{"formula": "FrNiAsO4", "sg": "Pm, monoclinic", "xc": "ML-HSE06", "ε_inf": 3.0}
{"formula": "CuAs4O11", "sg": "P21/c", "xc": "ML-HSE06", "ε_inf": 3.4}
{"formula": "Ca3Fe2Re2O12", "sg": "P1, triclinic", "xc": "ML-HSE06", "ε_inf": 5.9}
{"formula": "HoAgSe2", "sg": "P-421m, tetragonal", "xc": "ML-r²SCAN", "ε_∞ (r2SCAN)": 7.9}